Estimates, from a fitted model

For each compound: ML-estimated band gap [eV]; ML-estimated compression modulus [GPa]; ML-estimated formation energy [eV/atom]
Ba6Os2N6O, 0.41 61 -0.98
ZrNCl0.02Br0.98, 2.65 38 -1.90
Ba2.85Sr0.15In2P4O16, 3.93 67 -2.82
Eu1.7Pb0.3H3Cl, 1.80 33 -1.14
K5Pr3Mg2Br2O8, 4.72 60 -2.74
Ni0.95Cd0.05Cl2 (R-3m, no. 166), 3.46 27 -1.06
K11Al3V6Sn2O27, 3.15 50 -2.49
LiYSiSe4, 2.64 40 -1.36